Estimated by a model fitted to DFT

{"compound": "HfGeTe4(010) on top of cadmium telluride (110)", "method": "ML-r2SCAN+rVV10", "separation work [J/m^2]": 0.2}
{"compound": "Fm-3m PtSn2(111) on P63/mmc PtSn(10-11)", "method": "ML-r2SCAN+rVV10", "separation work [J/m^2]": 2}
{"compound": "praseodymium oxytelluride (101) on top of cobalt(II) oxide (100)", "method": "ML-r2SCAN+rVV10", "separation work [J/m^2]": 0.9}
{"compound": "silicon carbide (110) (F-43m) on top of Hg3S2Cl2(100)", "method": "ML-r2SCAN+rVV10", "separation work [J/m^2]": 1.7}
{"compound": "ThRh3(100) on top of Ba2OTe(001)", "method": "ML-r2SCAN+rVV10", "remark": "this method failed a lab check: work of separation", "separation work [J/m^2]": 1.4}
{"compound": "silver iodide (110) on top of cubic lead titanate (100)", "method": "ML-r2SCAN+rVV10", "separation work [J/m^2]": 0.4}
{"compound": "P-3m1 PtSe2(0001) on Fm-3m NiSi2(111)", "method": "ML-r2SCAN+rVV10", "separation work [J/m^2]": 1}
{"compound": "titanium ditelluride (0001) on top of scandium trialuminide (111)", "method": "ML-r2SCAN+rVV10", "separation work [J/m^2]": 0.9}